ML estimates for known or invented materials (not simulated directly).

potassium in nickel at 550 K by ML-r²SCAN → ΔG_seg (bulk → GB) -2.01 eV
W(110)–α-In2Se3 monolayer (tetrahedral In down) interface by ML-r2SCAN+rVV10 → unrelaxed work of separation W_sep 5.14 J/m^2
LaZrAs2 in No. 166 by ML-r²SCAN → plasma energy 4.30 eV
Mn2Al5PtN5 in No. 194 by ML-r2SCAN, from the Fermi surface → average plasma frequency 2.63 eV